# Output of a DFT surrogate (not simulated directly)

* CuInS2(110) deposited on cubic HfO2(110): ML-r2SCAN+rVV10 interface dipole barrier 1.81 eV
* ZrY2S5 in Pnma, no. 62: ML-r2SCAN meta-GGA infrared intensity sum 4757 km/mol